Neither calculated nor measured, every value below is a machine-learned model's estimate of what the named method would find. Some random noise has been added.

Next is one H atom in an interstitial position at the interface of silicon(001) with an overlayer of a-Al0.6Si0.4O1.7 (remark: an idealized interface; a learned potential made the glass), where estimated r²SCAN puts the interfacial dopant segregation energy at -0.6 eV.
Evaluating the segregation energy (minimum dopant energy over interface sites minus its energy within the semiconductor) for the Se_Si substitutional defect located at the silicon(111)/YGa6 (relaxed from COD 1523759) boundary (remark: an idealized interface) with estimated r²SCAN gives -1.7 eV.
This section concerns the tungsten digermanide/silicon(110) heterointerface hosting an extra Li atom between lattice sites (remark: an idealized interface), whose bulk-to-interface transfer energy (dopant energy at the best interface site minus that in the semiconductor) in estimated r²SCAN is -0.2 eV.
Method: estimated r²SCAN; property: interfacial dopant segregation energy; structure: Li at an interstitial site sitting between the trivanadium silicide film and the silicon(110) surface (remark: an idealized interface); value: -0.7 eV.
As for interstitial Hf sitting between the copper film and the silicon(001) surface (remark: an idealized interface), the segregation energy (negative when the best interface site is more stable than a site inside the semiconductor) with estimated r²SCAN comes out at -1.9 eV.
Note on interstitial S where nickel monoboride meets silicon(110) (remark: an idealized interface): energy of segregation (dopant at the optimal interface site minus dopant in the semiconductor) with estimated r²SCAN is -3.51 eV.
If you need the segregation energy (negative when the best interface site is more stable than a site inside the semiconductor) for the W interstitial at the nickel disilicide/germanium(111) interface (remark: an idealized interface), estimated r²SCAN gives -4.4 eV.
